Neural-network predictions for possibly hypothetical materials (not simulated directly)

Calculations on RbSi2MoF8 [P-1, No. 2] with ML-r2SCAN+U shifted to the HSE06 gap yield an Abbe's number of 35.4.

Calculations on Hf4H4AgN3O2 [P2_1, No. 4] with ML-r2SCAN+rVV10 shifted to the HSE06 gap yield an Abbe's number of 17.6.

Calculations on NaUO2(BO3) [Pbcm, No. 57] with ML-r2SCAN shifted to the HSE06 gap yield an Abbe's number of 29.6.

With ML-r2SCAN+rVV10 shifted to the HSE06 gap, we obtain for CsPdBr3 [I-4m2, No. 119] an Abbe's number of 10.5.

With ML-r2SCAN+rVV10 shifted to the HSE06 gap, we obtain for ZnCN2 [Cm, No. 8] an Abbe's number of 30.1.

With ML-r2SCAN+rVV10 shifted to the HSE06 gap, we obtain for CsUH2F8 [P-1] an Abbe's number of 60.4.

With ML-r2SCAN+rVV10 shifted to the HSE06 gap, we obtain for C16H11Cl3O [P-1] an Abbe's number of 15.3.

Calculations on RbDyMo2O8 [Pbcn, No. 60] with ML-r2SCAN shifted to the HSE06 gap yield an Abbe's number of 31.3.

With ML-r2SCAN shifted to the HSE06 gap, we obtain for NaPa2TlF12 [P-1, No. 2] an Abbe's number of 40.6.

With ML-r2SCAN shifted to the HSE06 gap, we obtain for HgCrTeO6 [C2/c, No. 15] an Abbe's number of 12.1.

Calculations on C4H12O6P2 [P-1, No. 2] with ML-r2SCAN+rVV10 shifted to the HSE06 gap yield an Abbe's number of 80.

With ML-r2SCAN+rVV10 shifted to the HSE06 gap, we obtain for C6H12S2O5 [C2/c, No. 15] an Abbe's number of 48.9.

Calculations on KLa5C2F10 [P2_1/c, No. 14] with ML-r2SCAN+rVV10 shifted to the HSE06 gap yield an Abbe's number of 11.1.

Calculations on C8H4F4As2O4 [C2/c, No. 15] with ML-r2SCAN+rVV10 shifted to the HSE06 gap yield an Abbe's number of 23.0.

Calculations on Li4MgB2N4 [P-1, No. 2] with ML-r2SCAN shifted to the HSE06 gap yield an Abbe's number of 30.6.

Calculations on Na4Sn3S8 [C2/c] with ML-r2SCAN shifted to the HSE06 gap yield an Abbe's number of 11.3.

Calculations on Rb4LaCe3S8 [R-3m, No. 166] with ML-r2SCAN+rVV10 shifted to the HSE06 gap yield an Abbe's number of 24.6.

Calculations on Na2TlBr3 [Pmc2_1, No. 26] with ML-r2SCAN shifted to the HSE06 gap with spin–orbit coupling yield an Abbe's number of 16.9.

Calculations on CaMg2F6 [C2/m, No. 12] with ML-r2SCAN shifted to the HSE06 gap yield an Abbe's number of 115.

Calculations on MgLaGaB2O7 [Cmm2, No. 35] with ML-r2SCAN shifted to the HSE06 gap with spin–orbit coupling yield an Abbe's number of 57.6.

With ML-r2SCAN shifted to the HSE06 gap, we obtain for Sb2TeCl2O6F2 [Cc, No. 9] an Abbe's number of 28.0.

Calculations on Zn3Rh2Ta4Cl16 [P1] with ML-r2SCAN+U shifted to the HSE06 gap yield an Abbe's number of 7.9.

With ML-r2SCAN shifted to the HSE06 gap, we obtain for K3PdHS2O6Cl2 [Cmc2_1, No. 36] an Abbe's number of 26.9.

Calculations on RbSrUO6 [P-31c, No. 163] with ML-r2SCAN+U shifted to the HSE06 gap yield an Abbe's number of 28.2.

Calculations on LiGaSe2 [P2_1/c, No. 14] with ML-r2SCAN with independent particles and HSE06's gap yield an Abbe's number of 12.8.

Calculations on Tl2TiBr2F4 [C2/m] with ML-r2SCAN+rVV10 shifted to the HSE06 gap yield an Abbe's number of 14.8.

Calculations on H2ThTe3O12 [P3] with ML-r2SCAN shifted to the HSE06 gap yield an Abbe's number of 34.1.

Calculations on Li5CrBr8 [Cmmm, No. 65] with ML-r2SCAN+U shifted to the HSE06 gap yield an Abbe's number of 18.0.

Calculations on Cs2LiLaBr6 [Fm-3m] with ML-r2SCAN+rVV10 shifted to the HSE06 gap yield an Abbe's number of 34.3.

With ML-r2SCAN+rVV10 shifted to the HSE06 gap, we obtain for C10H8CoN8O2 [R-3, No. 148] an Abbe's number of 30.8.

Calculations on NiYF5 [C2/c, No. 15] with ML-r2SCAN shifted to the HSE06 gap yield an Abbe's number of 82.

Calculations on Rb3Pr2AcSe6 [C2/m] with ML-r2SCAN+rVV10 shifted to the HSE06 gap yield an Abbe's number of 10.6.